Estimated by a model fitted to DFT

* YbIn(111) [Pm-3m] with a Pt(100) [Fm-3m] overlayer: ML-r²SCAN+rVV10 work of separation per unit area 3.95 J/m^2
* Ba3GeO(010) [Pnma] with a BaTe(100) [Fm-3m] overlayer: ML-r²SCAN+rVV10 work of separation per unit area 0.6 J/m^2
* LiNbO3(11-20) [R3c] with an AgGaTe2(110) [I-42d] overlayer: ML-r²SCAN+rVV10 work of separation per unit area 0.45 J/m^2
* In2Se3(10-10) [P61] with a Co(100) [Fm-3m] overlayer: ML-r²SCAN+rVV10 (remark: this method failed a lab check: work of separation) work of separation per unit area 1.94 J/m^2
* Co2MnAl(100) [Fm-3m] with a LaRu2(100) [Fd-3m] overlayer: ML-r²SCAN+rVV10 work of separation per unit area 4.14 J/m^2
* NaCl(100) [Fm-3m] with a ScGe(010) [Cmcm] overlayer: ML-r²SCAN+rVV10 (remark: this method failed a lab check: work of separation) work of separation per unit area 0.78 J/m^2
* Tl(0001) on CrB-structured TaB(111): ML-r²SCAN+rVV10 (remark: this method has passed no lab check, and failed one on pairs that react) interface separation energy 1.69 J/m^2
* CoAl(100) [Pm-3m] with a SrMg(100) [Pm-3m] overlayer: ML-r²SCAN+rVV10 work of separation per unit area 3.21 J/m^2